Estimated by a model fitted to DFT

| formula | space group | system | theory | result |
|---|---|---|---|---|
| HfZrO4 | Pc | B on Hf's site next to interstitial K, an ordered alloy | estimated HSE06 | binding energy for (B$_{Hf}$-K$_{i}$) (q = 0) from B$_{Hf}$ (q = -1) + K$_{i}$ (q = +1) (energy released on pairing) 1.27 eV |
| Si | - | Cr-Te pair (Cr$_{i}$–Te$_{Si}$) | ML-predicted HSE06 | binding energy for (Te$_{Si}$-Cr$_{i}$) (q = +1) from Te$_{Si}$ (q = 0) + Cr$_{i}$ (q = +1) (energy released on pairing) 0.71 eV |
| C | Fd-3m | P on C's site next to Zn on C's site | estimated HSE06 | binding energy for (P$_{C}$-Zn$_{C}$) (q = -1) from P$_{C}$ (q = +1) + Zn$_{C}$ (q = -2) (energy released on pairing) 1.58 eV |
| MgO | - | vacancy-As pair (VMg–AsMg) | ML-estimated HSE06 | binding energy for (As$_{Mg}$-V$_{Mg}$) (q = -3) from As$_{Mg}$ (q = -1) + V$_{Mg}$ (q = -2) (energy released on pairing) -0.45 eV |
| bixbyite In$_{2}$O$_{3}$ | - | C-Be pair (C$_{i}$–Be$_{In}$) | ML-estimated HSE06 | binding energy for (Be$_{In}$-C$_{i}$) (q = +1) from Be$_{In}$ (q = -1) + C$_{i}$ (q = +2) (energy released on pairing) 2.66 eV |
| alpha-quartz SiO$_{2}$ | - | C-Sr pair (C$_{i}$–Sr$_{Si}$) | ML-HSE06 | binding energy for neutral pair from neutral constituents (energy released on pairing) 4.96 eV |
| baddeleyite-type HfO$_{2}$ | - | Na-Ba pair (NaHf–BaHf) | surrogate HSE06 | binding energy for neutral pair from neutral constituents (energy released on pairing) 1.99 eV |
| rutile SnO2 | P42/mnm | Al on Sn's site next to Te on O's site | surrogate HSE06 | binding energy for (Al$_{Sn}$-Te$_{O}$) (q = +1) from Al$_{Sn}$ (q = -1) + Te$_{O}$ (q = +2) (energy released on pairing) 1.95 eV |
| AlN | - | Mn-As pair (MnAl–AsAl) | ML-predicted HSE06 | binding energy for (As$_{Al}$-Mn$_{Al}$) (q = -2) from As$_{Al}$ (q = -1) + Mn$_{Al}$ (q = -1) (energy released on pairing) 0.1 eV |
| monoclinic ZrO$_{2}$ | - | Li-Ge pair (LiZr–GeZr) | ML-HSE06 | binding energy for Fermi level in the middle of the gap (energy released on pairing) 0.47 eV |
| h-BN | - | Zr-Al pair (ZrB–AlB) | ML-predicted HSE06 | binding energy for neutral pair from neutral constituents (energy released on pairing) 0.58 eV |
| InP | - | vacancy-Nb pair (VIn–NbIn) | estimated HSE06 | binding energy for Fermi level at the conduction band minimum (energy released on pairing) 0.9 eV |
| CuAu-I ordered In$_{0.5}$Ga$_{0.5}$As | P$\bar{4}$m2 | Na-Fe pair (NaGa–FeIn), an ordered alloy | ML-predicted HSE06 | binding energy for (Fe$_{In}$-Na$_{Ga}$) (q = -2) from Fe$_{In}$ (q = 0) + Na$_{Ga}$ (q = -2) (energy released on pairing) 0.11 eV |
| 3C-SiC | F-43m | Bi on Si's site next to S on C's site | ML-estimated HSE06 | binding energy for (Bi$_{Si}$-S$_{C}$) (q = +1) from Bi$_{Si}$ (q = +1) + S$_{C}$ (q = +2) + 2 e⁻ (energy released on pairing) -0.44 eV |
| ZnO | - | S-C pair (SO–CO) | ML-predicted HSE06 | binding energy for neutral pair from neutral constituents (energy released on pairing) 0.44 eV |
| hexagonal La2O3 | P-3m1 | N on O's site next to interstitial Cr | surrogate HSE06 | binding energy for (N$_{O}$-Cr$_{i}$) (q = +1) from N$_{O}$ (q = -1) + Cr$_{i}$ (q = +2) (energy released on pairing) 1.18 eV |